{"formula": "single-layer HfSe2 on a Bi(01-12) electrode", "xc": "ML-r²SCAN+rVV10 with HSE06 band edges", "remark": "this method failed a lab check", "electron barrier [eV]": 0.22}
{"formula": "single-layer MoSi2N4 on a Mo(110) electrode", "xc": "ML-r²SCAN+rVV10 with HSE06 band edges", "remark": "this method failed a lab check", "electron barrier [eV]": -0.05}
{"formula": "single-layer PtS2 on a Pd(111) electrode", "xc": "ML-r²SCAN+rVV10 with HSE06 band edges", "remark": "this method failed a lab check", "electron barrier [eV]": 1.26}
{"formula": "single-layer ZrSe3 on a Pb(111) electrode", "xc": "ML-r²SCAN+rVV10 with HSE06 band edges", "remark": "this method failed a lab check", "electron barrier [eV]": 0.41}
{"formula": "monolayer PdS2 on Cu(100)", "xc": "ML-r²SCAN+rVV10 with HSE06 band edges", "remark": "this method failed a lab check", "electron barrier [eV]": 0.58}
{"formula": "single-layer InSe on a Cr(100) electrode", "xc": "ML-r²SCAN+rVV10 with HSE06 band edges", "remark": "this method failed a lab check", "electron barrier [eV]": 1.09}
{"formula": "monolayer MoSi2N4 on Pt(111)", "xc": "ML-r²SCAN+rVV10 with HSE06 band edges", "remark": "this method failed a lab check", "electron barrier [eV]": 1.39}
{"formula": "single-layer WSe2 on an Au(110) electrode", "xc": "ML-r²SCAN+rVV10 with HSE06 band edges", "remark": "this method failed a lab check", "electron barrier [eV]": 0.72}
{"formula": "single-layer BiOBr on a VSe2 electrode", "xc": "ML-r²SCAN+rVV10 with HSE06 band edges", "remark": "this method failed a lab check", "electron barrier [eV]": 0.34}
{"formula": "single-layer WSSe (Se side down) on a Co(10-10) electrode", "xc": "ML-r²SCAN+rVV10 with HSE06 band edges", "remark": "this method failed a lab check", "electron barrier [eV]": 0.85}
{"formula": "monolayer ZrSe2 on TiN(100)", "xc": "ML-r²SCAN+rVV10 with HSE06 band edges", "remark": "this method failed a lab check", "electron barrier [eV]": 0.18}
{"formula": "single-layer PbI2 on a Sb(01-12) electrode", "xc": "ML-r²SCAN+rVV10 with HSE06 band edges", "remark": "this method failed a lab check", "electron barrier [eV]": -0.01}
{"formula": "single-layer HfSe2 on a Pt3Sn(111) electrode", "xc": "ML-r²SCAN+rVV10 with HSE06 band edges", "remark": "this method failed a lab check", "electron barrier [eV]": 0.32}
{"formula": "single-layer MoSSe (S side down) on an Al(100) electrode", "xc": "ML-r²SCAN+rVV10 with HSE06 band edges", "remark": "this method failed a lab check", "electron barrier [eV]": 0.39}
{"formula": "single-layer Bi2Se3 on a Pd(100) electrode", "xc": "ML-r²SCAN+rVV10 with HSE06 band edges", "remark": "this method failed a lab check", "electron barrier [eV]": -0.47}
{"formula": "single-layer PbI2 on a ZrSiS electrode", "xc": "ML-r²SCAN+rVV10 with HSE06 band edges", "remark": "this method failed a lab check", "electron barrier [eV]": 0.59}
{"formula": "monolayer HfS2 on Ir(110)", "xc": "ML-r²SCAN+rVV10 with HSE06 band edges", "remark": "this method failed a lab check", "electron barrier [eV]": 0.60}
{"formula": "single-layer PtSe2 on a PdBi2 electrode", "xc": "ML-r²SCAN+rVV10 with HSE06 band edges", "remark": "this method failed a lab check", "electron barrier [eV]": 0.56}
{"formula": "single-layer BiOBr on a NbS2 electrode", "xc": "ML-r²SCAN+rVV10 with HSE06 band edges", "remark": "this method failed a lab check", "electron barrier [eV]": 1.37}
{"formula": "single-layer ZrSe2 on a Ta2Se electrode", "xc": "ML-r²SCAN+rVV10 with HSE06 band edges", "remark": "this method failed a lab check", "electron barrier [eV]": 0.21}
{"formula": "single-layer ZrNCl on a RhTe2 electrode", "xc": "ML-r²SCAN+rVV10 with HSE06 band edges", "remark": "this method failed a lab check", "electron barrier [eV]": 0.50}
{"formula": "monolayer α-In2Se3 (octahedral In down) on As(01-12)", "xc": "ML-r²SCAN+rVV10 with HSE06 band edges", "remark": "this method failed a lab check", "electron barrier [eV]": -0.33}
{"formula": "single-layer arsenene on a VTe2 electrode", "xc": "ML-r²SCAN+rVV10 with HSE06 band edges", "remark": "this method failed a lab check", "electron barrier [eV]": 1.19}
{"formula": "single-layer HfS2 on a Tl(0001) electrode", "xc": "ML-r²SCAN+rVV10 with HSE06 band edges", "remark": "this method failed a lab check", "electron barrier [eV]": 0.23}
{"formula": "single-layer GaTe on an IrO2(110) electrode", "xc": "ML-r²SCAN+rVV10 with HSE06 band edges", "remark": "this method failed a lab check", "electron barrier [eV]": 1.35}
{"formula": "single-layer Bi2Te3 on an In(110) electrode", "xc": "ML-r²SCAN+rVV10 with HSE06 band edges", "remark": "this method failed a lab check", "electron barrier [eV]": -0.78}
{"formula": "single-layer WSSe (Se side down) on a Ni(111) electrode", "xc": "ML-r²SCAN+rVV10 with HSE06 band edges", "remark": "this method failed a lab check", "electron barrier [eV]": 0.95}
{"formula": "monolayer SnSe on Cu(110)", "xc": "ML-r²SCAN+rVV10 with HSE06 band edges", "remark": "this method failed a lab check", "electron barrier [eV]": 0.56}
{"formula": "single-layer Bi2Te3 on a TiSe2 electrode", "xc": "ML-r²SCAN+rVV10 with HSE06 band edges", "remark": "this method failed a lab check", "electron barrier [eV]": 0.26}
{"formula": "single-layer α-In2Se3 (tetrahedral In down) on a Pt3Sn(111) electrode", "xc": "ML-r²SCAN+rVV10 with HSE06 band edges", "remark": "this method failed a lab check", "electron barrier [eV]": 0.74}
{"formula": "single-layer PtTe2 on an Au(100) electrode", "xc": "ML-r²SCAN+rVV10 with HSE06 band edges", "remark": "this method failed a lab check", "electron barrier [eV]": 0.79}
{"formula": "single-layer ZrS2 on a Nb(110) electrode", "xc": "ML-r²SCAN+rVV10 with HSE06 band edges", "remark": "this method failed a lab check", "electron barrier [eV]": 0.60}